Machine-learning estimates, not calculations

At the surrogate HSE06 level, the Hf_Ga–Na_i pair in alpha-GaN shows a pair binding energy (neutral defects, > 0 is attractive) of -0.38 eV.
At the ML-predicted HSE06 level, Ca on Cd's site next to interstitial Cl in zinc-blende CdTe (F-43m) shows a pair binding energy ((Ca_Cd–Cl_i)[+] formed from Ca_Cd[0] + Cl_i[+], > 0 is attractive) of 0.3 eV.
According to estimated HSE06, the Sr_Zr–O_i pair in monoclinic ZrO2 has a pair binding energy ((Sr_Zr–O_i)[0] formed from Sr_Zr[0] + O_i[0], > 0 is attractive) of 1.5 eV.
According to estimated HSE06, C on Zn's site next to Y on Zn's site in wurtzite ZnO (P63mc) has a pair binding energy ((C_Zn–Y_Zn)[3+] formed from C_Zn[2+] + Y_Zn[+], > 0 is attractive) of -0.44 eV.
According to ML-HSE06, an Al dopant on a Ga site complexed with a vanadium interstitial in monoclinic Ga2O3 has a pair binding energy ((Al_Ga–vanadium_i)[+] formed from Al_Ga[0] + vanadium_i[+], > 0 is attractive) of 0 eV.
According to ML-HSE06, C on As's site next to interstitial Mn in cubic BAs (F-43m) has a pair binding energy ((C_As–Mn_i)[0] formed from C_As[−] + Mn_i[+], > 0 is attractive) of 1.09 eV.
According to ML-HSE06, Li on Ga's site next to Ti on Ga's site in zinc-blende GaP (F-43m) has a pair binding energy ((Li_Ga–Ti_Ga)[0] formed from Li_Ga[−] + Ti_Ga[+], > 0 is attractive) of 0.55 eV.
According to surrogate HSE06, the Nb_Zn–Zn_i pair in cubic ZnS has a pair binding energy (E_F = E_v + E_g/2, > 0 is attractive) of -0.36 eV.
At the ML-HSE06 level, the Cl_S–V_S pair in 2H-WS2 (#194) shows a pair binding energy ((Cl_S–V_S)[−] formed from Cl_S[0] + V_S[−], > 0 is attractive) of 0.5 eV.
According to ML-HSE06, the I_O–V_Hf pair in monoclinic HfO2 (#14) has a pair binding energy (neutral defects, > 0 is attractive) of 8.47 eV.
According to ML-HSE06, Zr on Al's site next to interstitial Be in α-Al2O3 (R-3c) has a pair binding energy ((Zr_Al–Be_i)[+] formed from Zr_Al[+] + Be_i[0], > 0 is attractive) of 1.44 eV.
According to surrogate HSE06, Mo on C's site next to Sc on Si's site in 4H-SiC (P63mc) has a pair binding energy ((Mo_C–Sc_Si)[2+] formed from Mo_C[2+] + Sc_Si[0], > 0 is attractive) of 1.24 eV.